# ML estimates (not simulated directly)

With ML-HSE, we obtain for SnAl4Mg2GeN8 (No. 20) an estimated E_gap of 3.9 eV.

With ML-HSE, we obtain for H in an interstitial position in Hg3MgSe4 (No. 215) (remark: further charges may be stable) a (0/+) defect level above the top of the valence band of 0.8 eV.